Predictions of a model fitted to DFT for possibly hypothetical materials (not simulated directly)

Calculations on GeSiBi (Pnna, No. 52) with ML-r²SCAN+rVV10 yield a D$_{calc}$ of 6.22 g cm⁻³. With ML-r2SCAN, we obtain for Y$_{3}$Mn$_{2}$As$_{6}$ (P$\bar{6}$2m, No. 189) a lowest plasmon excitation energy of 17.2 eV. With ML-r2SCAN, we obtain for SrPO$_{2}$F (P2$_{1}$/m, No. 11) a predicted spin-orbit-corrected direct band-gap energy of 4.58 eV. With ML-r2SCAN, we obtain for Nb3Al5CrTePbO18 (P-31c) an E(VB) − E(VB−1) in the spin channel of the valence-band maximum of 0.010 eV. Calculations on MoMnPt$_{2}$ (P4/mmm, No. 123) with ML-r2SCAN yield an A$_{U}$ of 0.40. With ML-r²SCAN+rVV10 shifted to the HSE06 gap, we obtain for Sn$_{2}$MoO$_{4}$ (P4$_{2}$/m, No. 84) a c-axis refractive index at 589 nm of 2.82. With ML-r²SCAN+rVV10, we obtain for Mg3In2Ag2Se4S3 (C2) (at 300 K) a lattice contribution to the thermal diffusivity of 0.74 mm²/s. Calculations on Mn$_{2}$Fe$_{3}$Sb$_{4}$ (C2/m, No. 12) with ML-r2SCAN yield a max. atomic moment of 3.79 μB. With ML-r²SCAN+U shifted to the HSE06 gap, we obtain for Cs$_{3}$NiF$_{7}$ (P4/mbm, No. 127) a Δn at 589 nm of 0.0074. Calculations on Zn$_{2}$CoGe$_{3}$O$_{8}$ (R$\bar{3}$, No. 148) with ML-r²SCAN+U yield a largest phonon band gap of 20 cm-1. With ML-r²SCAN+rVV10, we obtain for a ZrSiSe(001)/InTaO$_{4}$(010) stack an interface dipole potential step ΔV of -0.28 eV. With ML-r2SCAN, we obtain for Mg2Au2Pd3 (C2/m) a bulk modulus of 125 GPa.